Surrogate-model predictions

Within ML-estimated r²SCAN+rVV10, the YIr<sub>2</sub>(110)/Pt(111) interface is found to have a work of separation of 4.39 J/m². the YSi(001)/Zr<sub>2</sub>InN(0001) interface was studied in ML-estimated r²SCAN+rVV10, where its work of separation equals 2.77 J/m². Within ML-estimated r²SCAN+rVV10, the hexagonal BN(0001)/BiCuS<sub>2</sub>(001) interface is found to have a work of separation of 0.32 J/m². Within ML-estimated r²SCAN+rVV10, the orthorhombic BaTiO<sub>3</sub>(100)/BaZnF<sub>4</sub>(010) interface is found to have a work of separation of 1.02 J/m². Within ML-estimated r²SCAN+rVV10, the TaAs(001)/Y<sub>2</sub>Ti<sub>2</sub>O<sub>7</sub>(110) interface (remark: this method failed a lab check: work of separation) is found to have a work of separation of 1.7 J/m². Within ML-estimated r²SCAN+rVV10, the TbTe(100)/CuPN<sub>2</sub>(101) interface (remark: this method failed a lab check: work of separation) is found to have a work of separation of 2.48 J/m². Within ML-estimated r²SCAN+rVV10, the TiB<sub>2</sub>(10-12)/NbTe<sub>4</sub>(100) interface is found to have a work of separation of 1.86 J/m². the Ni(111)/HoHg(111) interface was studied in ML-estimated r²SCAN+rVV10, where its work of separation equals 3.09 J/m². the ZrSi<sub>2</sub>(001)/Hf<sub>2</sub>Ge(211) interface was studied in ML-estimated r²SCAN+rVV10, where its work of separation equals 3.03 J/m². Within ML-estimated r²SCAN+rVV10, the Mo<sub>2</sub>N(001)/PbSe(110) interface (remark: this method failed a lab check: work of separation) is found to have a work of separation of 1.56 J/m². Within ML-estimated r²SCAN+rVV10, the CoGa<sub>3</sub>(100)/CdTe(110) interface (remark: this method failed a lab check: work of separation) is found to have a work of separation of 0.93 J/m². Within ML-estimated r²SCAN+rVV10, the PbTe(110)/RuSi(100) interface is found to have a work of separation of 1.32 J/m². the V<sub>3</sub>Sb(100)/Co<sub>2</sub>Si(001) interface was studied in ML-estimated r²SCAN+rVV10, where its work of separation equals 4.32 J/m². Pm-3m HfRu(110) on Cc Ga2Se3(010) was studied in ML-estimated r²SCAN+rVV10 (remark: this method failed a lab check: work of separation), where its work of separation equals 2.1 J/m². Within ML-estimated r²SCAN+rVV10, P63/mmc Pt2Si3(0001) on R3m NiS(02-21) is found to have a work of separation of 1.73 J/m². Within ML-estimated r²SCAN+rVV10, I4/m Nb21S8(100) on P63/mmc ScAl3C3(0001) (remark: this method failed a lab check: work of separation) is found to have a work of separation of 2.78 J/m².